Machine-learning estimates, not calculations

## Ca4As2O(001) deposited on SnF4(001)
surrogate r2SCAN+rVV10 results
work of separation: 0.63 J/m²

## Fd-3m Ge(100) on R-3m MgB9N(10-11)
surrogate r2SCAN+rVV10 results
work of separation: 2.03 J/m²

## ScB2(10-11) deposited on Ti2AlC(0001)
surrogate r2SCAN+rVV10 results
work of separation: 3.74 J/m²

## I4/m Ba2CaWO6(112) on P21/c Ca3WO6(10-1)
surrogate r2SCAN+rVV10 results
work of separation: 2.81 J/m²

## ScAl3(110) deposited on NaN3(11-20)
surrogate r2SCAN+rVV10 results
remark: this method failed a lab check: work of separation
work of separation: 0.85 J/m²

## ZnSe(111)A deposited on PbTe(111)
surrogate r2SCAN+rVV10 results
work of separation: 0.41 J/m²

## Fm-3m Ir(111) on Fm-3m ScSb(100)
surrogate r2SCAN+rVV10 results
work of separation: 2.98 J/m²

## Ni2Si(001) deposited on HfGe2(021)
surrogate r2SCAN+rVV10 results
work of separation: 2.71 J/m²

## Bi(0001) bonded to rutile-structured SnO2(110)
surrogate r2SCAN+rVV10 results
remark: this method failed a lab check: a work of adhesion's change between two substrates
work of separation: 0.7 J/m²

## Ta2N(11-2-1) deposited on BeO(10-10)
surrogate r2SCAN+rVV10 results
remark: this method failed a lab check: work of separation
work of separation: 1.61 J/m²

## Fd-3m YPt2(100) on Pna21 ZnGeN2(010)
surrogate r2SCAN+rVV10 results
remark: this method failed a lab check: work of separation
work of separation: 2.73 J/m²

## FeCo(110) deposited on Mg(10-11)
surrogate r2SCAN+rVV10 results
work of separation: 2.76 J/m²

## YNbO4(010) deposited on Zn2PN3(100)
surrogate r2SCAN+rVV10 results
work of separation: 1.51 J/m²

## PbTi3O7(001) deposited on ZnSb2O6(100)
surrogate r2SCAN+rVV10 results
work of separation: 0.76 J/m²

## Nb2B3(010) deposited on SrIn2O4(001)
surrogate r2SCAN+rVV10 results
remark: this method failed a lab check: work of separation
work of separation: 2.34 J/m²

## IrSi(010) deposited on Nb4AlC3(0001)
surrogate r2SCAN+rVV10 results
work of separation: 4.83 J/m²

## Pm-3m Ni3Si(111) on I4/mmm In(110)
surrogate r2SCAN+rVV10 results
work of separation: 2.26 J/m²

## Cmcm NiB(110) on I41/amd Mo2N(100)
surrogate r2SCAN+rVV10 results
work of separation: 3.34 J/m²

## Y(0001) bonded to MnP-structured PtSi(210)
surrogate r2SCAN+rVV10 results
remark: this method has passed no lab check, and failed one on pairs that react
work of separation: 3.44 J/m²

## Hf(0001) bonded to Al-terminated 211 MAX-structured Ti2AlC(0001)
surrogate r2SCAN+rVV10 results
remark: this method has passed no lab check, and failed one on pairs that react
work of separation: 3.53 J/m²

## PaN(111) deposited on Cu2GeTe3(101)
surrogate r2SCAN+rVV10 results
work of separation: 2.6 J/m²

## Mo(111) deposited on YCrO3(110)
surrogate r2SCAN+rVV10 results
remark: this method failed a lab check: work of separation
work of separation: 2.07 J/m²

## Cd(10-11) deposited on NiSb(10-11)
surrogate r2SCAN+rVV10 results
work of separation: 1.96 J/m²

## PdCoO2(01-12) deposited on AgGaTe2(101)
surrogate r2SCAN+rVV10 results
remark: this method failed a lab check: work of separation
work of separation: 0.76 J/m²

## Sn(101) deposited on Cu2CdSnS4(103)
surrogate r2SCAN+rVV10 results
remark: this method failed a lab check: work of separation
work of separation: 0.92 J/m²

## Pm-3m LaMg(110) on Cmc21 Sr2Nb2O7(010)
surrogate r2SCAN+rVV10 results
remark: this method failed a lab check: work of separation
work of separation: 2.27 J/m²

## SiC(110) [F-43m] deposited on As2Se3(010)
surrogate r2SCAN+rVV10 results
work of separation: 1.37 J/m²

## Na(110) bonded to orthorhombic perovskite-structured LaGaO3(100)
surrogate r2SCAN+rVV10 results
remark: this method failed a lab check: a work of adhesion's change between two substrates
work of separation: 0.92 J/m²

## tetragonal YSi2(001) deposited on Cs2TeBr6(100)
surrogate r2SCAN+rVV10 results
remark: this method failed a lab check: work of separation
work of separation: 0.24 J/m²

## AuSn4(010) deposited on V5Si3(100)
surrogate r2SCAN+rVV10 results
work of separation: 2.8 J/m²

## RuSb2(110) deposited on Sr3V2O8(01-12)
surrogate r2SCAN+rVV10 results
work of separation: 0.55 J/m²

## Mg(0001) deposited on PtIn2(111)
surrogate r2SCAN+rVV10 results
work of separation: 1.37 J/m²